# Machine-learning estimates for materials that may not exist

| compound | symmetry | theory | predicted band gap [eV] |
|---|---|---|---|
| Au6Cu3RhSn | No. 162 | ML-r²SCAN | 0.00 |
| BiGeTe3 | P-31m | ML-rev-vdW-DF2 | 0.16 |